Rough figures, taken from calculations and perturbed at random.

The predicted charge-state transition level (-1/0) under the CBM for a C atom occupying an O lattice site (CO) in α-Al₂O₃, using approximate HSE06, is 4.5 eV.
For the charge-state transition level (-1/+2) under the CBM of C on N's site next to Li on Al's site in wurtzite AlN (P63mc) (remark: C_N–Li_Al(+2) has rearranged away from the named sites; C_N–Li_Al can rearrange into a lower defect), approximate HSE06 yields about 3.76 eV.
The approximate HSE06 charge-state transition level (0/+1) under the CBM for the complex formed by an Al atom occupying a Hf lattice site and the O vacancy (AlHf–VO) in polar orthorhombic HfO₂ (Pca2₁) is about 2.1 eV.
As for the complex formed by a Cl atom occupying a S lattice site and H at an interstitial site (Cl_S–Hᵢ) in 2H-WS₂, the charge-state transition level (-1/0) under the CBM with approximate HSE06 comes out at about 0.53 eV.
Evaluating the charge-state transition level (0/+1) under the CBM for the complex formed by a P atom occupying a C lattice site and the C self-interstitial (P_C–Cᵢ) in 4H-SiC (P6₃mc) (remark: P_C–C_i(0) is lower with its parts further apart) with approximate HSE06 gives 1.2 eV.
The table lists the approximate HSE06 charge-state transition level (+2/+3) under the CBM for the complex formed by a Mn atom occupying a Ga lattice site and the N vacancy (MnGa–VN) in wurtzite GaN as about 2.9 eV.
System: Ti on Hf's site next to a vacancy of Hf in HfSiO4 (I41/amd); functional: approximate HSE06; charge-state transition level (-2/0) under the CBM: about 5.1 eV.
[approximate HSE06] The charge-state transition level (0/+1) under the CBM for the complex formed by a Fe atom occupying a Ga lattice site and Li at an interstitial site (Fe_Ga–Liᵢ) in wurtzite GaN (P6₃mc) is 0.58 eV.
